Output of a DFT surrogate (not calculations).

1. Be9Cd3Ge4Te18 (P4mm): ML-r2SCAN average LTC at 300 K excluding isotope scattering, from r2SCAN Boltzmann transport calculations 3.6 W m-1 K-1
2. ML α-In2Se3 (tetrahedral In down) supported on ZrSiS: ML-r²SCAN+rVV10 unrelaxed separation energy per unit area 0.29 J/m²